compound, space group, functional, result
BeAu on an AlGaSb2(110) substrate, -, ML-r²SCAN, interface energy 0.65 J/m²
TaCoCuGa, P42/mmc, ML-r²SCAN, bulk modulus 189 GPa
monoclinic La2YCu6IrO10, "C2/m, monoclinic", ML-r²SCAN, electron effective mass 2.62 m_e
tetragonal Ba3PuTa4O15, "P4/mbm, tetragonal", ML-r²SCAN, predicted band gap 1.28 eV